* RhZr4 (I4/m), (231) surface: ML-r²SCAN work function Φ 3.65 eV
* melt-quenched amorphous Sb0.42Te0.42Si0.16: ML-r2SCAN+rVV10 (remark: a learned potential made the glass) tensile modulus 23.5 GPa
* Y3Sc3Zn2Cd6S16 (R-3m): ML-r²SCAN estimated band gap 0.00 eV
* C8H14N2O9Ca (C2/c), (10-2) surface, from the bulk band edges: ML-HSE06 ionisation energy 7.22 eV
* AgZn2InSe4 (I-42m): ML-r²SCAN ε_elec from r2SCAN 7.26
* 4H-SiC(000-1)/Cr interface: ML-r²SCAN interfacial energy 2.40 J/m²
* Ti alloyed with Ru (T = 850 K): ML-r²SCAN ΔG_seg (bulk → GB) -0.53 eV
* Ca2TiPt3Si4 (P-4m2): ML-r²SCAN Drude plasma frequency 3.62 eV
* Ti2NiN (Cmcm): ML-r²SCAN estimated band gap 0.00 eV
* Ga(010) on LaOBr(001) (matlockite structure): ML-r2SCAN+rVV10 with HSE06 band edges electron injection barrier 1.90 eV
* crystalline Al3NbN4 on amorphous HfO2: ML-r²SCAN (remark: a learned potential made the glass; this method failed a lab check) eWF 3.59 eV
* amorphous Ag81P19 oxide: ML-r2SCAN+rVV10 (remark: a learned potential made the glass) energy of formation -1.15 eV atom⁻¹
* In12O17(CO3) (R3), (11-20) surface plane: ML-r²SCAN γ_surf 1.20 J/m²
* HgIn10Se10S6 (R3m): ML-r²SCAN estimated band gap 0.46 eV
* Y4Rh3Si (Pmm2): ML-r2SCAN, quasi-harmonic to first order r²SCAN orientation-averaged coefficient of linear thermal expansion at 300 K 10.8 ppm/K
* Bi2Po (P21/m): ML-r2SCAN+rVV10 E_f -0.04 eV atom⁻¹
* Nb(110) on a rhenium diboride-structured ReB2(10−10) substrate: ML-r2SCAN+rVV10 (remark: this method failed a lab check) ideal work of separation 5.48 J/m²
* InxGa1−xSb (x = 0.25)–Al0.75Ga0.25As0.4375Sb0.5625 heterointerface grown on InAs(001): ML-HSE06+SOC (remark: this method failed a lab check) conduction-band edge of Al0.75Ga0.25As0.4375Sb0.5625 above that of In0.25Ga0.75Sb 0.31 eV
* Mg3Ni20B6 (Fm-3m): ML-r²SCAN Drude plasma frequency 2.77 eV
* Zr8Ti6Zn6Ge3C5 (P-3m1): ML-r²SCAN modulus of elasticity in shear 83 GPa
* a-Ga0.86Ge0.14: an ML model of a learned potential ρ 4.75 g/cm^3
* SbOF3 (P2_1/m), (10-1) surface plane, from the bulk band edges: ML-HSE06 ionisation energy 11.16 eV
* amorphous As26Ga28Se46: ML-r²SCAN (remark: a learned potential made the glass) zero-frequency dielectric constant 12.6
* Zr4CuAg3P3 (Pm-3m): ML-r²SCAN modulus of elasticity in shear 54 GPa
* TlPuO2(CO3) (P63/mmc): ML-HSE06 optical permittivity ε_opt 3.37
* Am5Cr2S12 (C2/m): ML-r²SCAN estimated band gap 0.00 eV
* melt-quenched amorphous Ca0.61Ge0.34Al0.05Ox: ML-r²SCAN (remark: a learned potential made the glass) zero-frequency dielectric constant 11.4
* InAlAs2(110)/Zr2Si interface: ML-r²SCAN interfacial energy 0.51 J/m²
* Ba8Ti3Ta4O24 (P-3m1), (0001) surface: ML-r²SCAN ionisation energy 4.87 eV
* Pcca BiGaO3(001) on a P3m1 CuScS2(11-20) substrate: ML-r2SCAN+rVV10 with HSE06 band edges valence-band edge of BiGaO3 above that of CuScS2 -1.92 eV
* MoS2 (molybdenum disulphide) (P6_3/mmc), Ni_Mo: ML-r2SCAN+rVV10 with HSE06 band edges (remark: further charges may be stable) acceptor ionization energy (1-/0) 0.64 eV
* Mg7Zn3IrO13 (Pm): ML-r²SCAN E_f -2.22 eV atom⁻¹